crystal	space group	theory	infrared intensity sum [km/mol]
monoclinic Bi6ZrO8(PO4)2	C2, #5	ML-DFT-r2SCAN	27118
tetragonal Rb2O2Te	I4/mmm, #139	ML-r²SCAN+U and HSE06	1465
Cs3Li9Fe4N8	Ibam	ML-r²SCAN and HSE06	12910
monoclinic CePO4	-	ML-DFT-r2SCAN	5195
orthorhombic BaAu2GeS4	Pban, #50	ML-DFT-r2SCAN	1512
IrTaTe	P213	ML-DFT-r2SCAN	940
monoclinic RbBi(IO3)4	C2, #5	ML-DFT-r2SCAN	12868
monoclinic PbCaNiO3	C2/m, #12	ML-DFT-r2SCAN	4205
rhombohedral HfNBr	R-3m, #166	ML-r²SCAN+rVV10 and r²SCAN	2322
hexagonal SrMn(CO3)F2	P6_3/m, #176	ML-r²SCAN+U and HSE06	4364
orthorhombic MgHgS2	Pmn2_1, #31	ML-r²SCAN+rVV10 and r²SCAN	1444
orthorhombic NaNb3O8	Cmcm, #63	ML-DFT-r2SCAN	16171
monoclinic Nd3SbO3	C2/m, #12	ML-DFT-r2SCAN	7238
monoclinic Mg(HSeO4)2	P2_1/c, #14	ML-r²SCAN+U and HSE06	8869
trigonal BaRuTeO6	P312, #149	ML-r²SCAN and HSE06	6053
tetragonal In2GeSe	I-42d, #122	ML-r²SCAN+rVV10 and r²SCAN	762